| Crystal | Space group | System | Method | Remark | Result |
|---|---|---|---|---|---|
| interface between Co2P and SiGe(001) | - | - | ML-DFT-r2SCAN | - | γ_int 0.97 J m-2 |
| a-Si0.8Ho0.2O1.9 deposited on GaN | - | - | ML-r2SCAN with hybrid band edges | a learned potential made the glass; this method failed a lab check; 4f levels left out | conduction-band edge of Si0.8Ho0.2O1.9 above that of GaN 3.54 eV |
| BaK2NpCl8 | P2/m | - | ML-DFT-HSE06 | - | predicted E_gap 3.17 eV |
| Li4Zn3S5 | R3m | - | ML-DFT-r2SCAN | - | hole eff. mass 1.06 m_e |
| BaNbPtZr6 | P-31c | - | ML-DFT-HSE06 | - | predicted E_gap 0.00 eV |
| Cs2Te2O6 | P2 | - | ML-r2SCAN+rVV10 | - | B0 36.7 GPa |
| Ba2SiS4 | I-4 | - | ML-r2SCAN+rVV10 | - | enthalpy of formation -1.87 eV atom⁻¹ |
| Cs3YAl2V8Si14O46 | P1 | - | ML-DFT-r2SCAN | - | shear modulus 27.6 GPa |
| SiNaBOx glass (Si:Na:B = 61:28:11) | - | - | ML-r2SCAN+rVV10 | a learned potential made the glass | density (d) 2.27 g/cm3 |
| LaYGa2(001) slab | Pnma | - | ML-RPBE | - | ΔE_C (RPBE) 1.94 eV |
| KBa4B3N6 | Im-3m | - | ML-DFT-r2SCAN | - | enthalpy of formation -1.15 eV atom⁻¹ |
| monoclinic SrBi2O4(100) grown on monoclinic Gd3BiO3(100) | - | - | ML-r2SCAN+rVV10 with HSE06 band edges | 4f levels left out | valence-band edge of SrBi2O4 above that of Gd3BiO3 -3.83 eV |
| Sc6Ti7N12 | R-3 | - | ML-DFT-r2SCAN | - | ρ(300 K) 31.3 μΩ cm |
| ZnTe0.3125Se0.6875/Ga0.0625In0.9375P heterojunction on a (001) InP substrate | - | - | ML-HSE06 + spin-orbit coupling | this method failed a lab check | conduction-band edge of In0.9375Ga0.0625P above that of ZnSe0.6875Te0.3125 -0.42 eV |
| HfCo6Cu3P5 | P-31m | - | ML-DFT-r2SCAN | without LO-TO splitting | highest optical phonon frequency at Γ 451 1/cm |
| amorphous Ge43Ga7S50 | - | - | an ML model of a learned potential | - | mass per unit volume 3.60 g/cm3 |
| Cu2ScGaS4 | I-4 | point defect Sn_Sc | ML-DD-RSH-CAM | further charges may be stable | acceptor ionization energy (0/−1) 2.39 eV |
| Mg2Co3O8 | Im-3m | - | ML-r2SCAN+U | without LO-TO splitting | highest optical phonon frequency at Γ 691 1/cm |
| GaN/In0.3125Al0.1875Ga0.5N heterojunction on a (0001) Al0.0625Ga0.9375N substrate | - | - | ML-HSE06 + spin-orbit coupling | this method failed a lab check | valence-band edge of GaN above that of In0.3125Al0.1875Ga0.5N -0.21 eV |
| cubic LiI(100)/cubic CaTe(100) junction | - | - | ML-r2SCAN+rVV10 | this method failed a lab check | W_sep 0.40 J m-2 |
| Ta8AlGaIr10 | Imm2 | - | ML-DFT-r2SCAN | - | plasma energy 4.10 eV |
| Cs2CdSnSe4 | I-42m | - | ML-DFT-r2SCAN | - | shear modulus 11.0 GPa |
| GaPON2 | P2_1 | - | ML-DFT-r2SCAN | - | total (electronic + ionic) dielectric constant 7.1 |
| YInSnSe4 | P4_332 | - | ML-r2SCAN+rVV10 | - | shear modulus 14.9 GPa |